Surrogate-model predictions

formula	symmetry	system	method	remark	result
bixbyite In2O3	-	vacant In site paired with a Co_i interstitial	surrogate HSE06	-	binding energy (positive if they attract) (v_In(0) + Co_i(+1) → v_In–Co_i(+1)) 3.1 eV
wurtzite GaN	P63mc	F_i-Ga_i complex	ML-HSE06	shallow levels aren't counted	transition level above valence band (+2/0) 2.57 eV
α-Al2O3	-	first-neighbour pair formed by an empty Al lattice site and one As atom in place of a host Al atom	ML-predicted HSE06	shallow levels aren't counted	location of ε(-1/-3) above the valence band edge 5.06 eV
bixbyite Y2O3	-	Pd_int in the +4 charge state	estimated r2SCAN	-	diffusion barrier 1.96 eV
diamond	-	As on C's site next to Cd on C's site	estimated HSE06	-	complex binding energy with E_F at the conduction band's bottom 1.41 eV
litharge-type SnO	-	complex of one Na atom in place of a host Sn atom and In on the Sn sublattice at nearest-neighbour separation	ML-estimated HSE06	-	binding energy (positive if they attract) (between neutral defects) 0.14 eV
h-BN	-	nearest-neighbor pair of lutetium substituting for boron and hafnium substituting for boron	ML-estimated HSE06	-	binding energy evaluated at mid-gap 0.71 eV
Ga2O3	-	-1 state of the P_O–V_O complex, β-phase	estimated r2SCAN	-	activation energy for migration 3.79 eV
orthorhombic YF3	-	interstitial Hf atom in the +4 charge state	ML-predicted HSE06	-	rate-limiting migration barrier 2.28 eV
tetragonal ZrO2	-	Ba_Zr bound to a nearest-neighbour Zr vacancy with charge -6	surrogate HSE06	-	migration enthalpy 3.11 eV
wurtzite BeO	-	nearest-neighbour configuration of a single Y atom replacing Be and one Re atom in place of a host Be atom	surrogate HSE06	-	charge-conserving binding energy for Re_Be(-3) + Y_Be(-1) → Re_Be–Y_Be(-4) 0.64 eV
polar orthorhombic HfO2	Pca21	complex of F on the O site and a Ni atom at an interstitial site	surrogate HSE06	shallow levels aren't counted	+3/+2 level, VBM-referenced 2.16 eV